ZnTeO3 (R3c) (at a temperature of 300 K) was studied in ML-r²SCAN, where its median mean free path of heat carriers equals 11.3 nm.
Within ML-r²SCAN with HSE06 band edges, SiGe(001) contacted by TaNi2Ga (remark: this method failed a lab check) is found to have a hole Schottky barrier of 0.40 eV.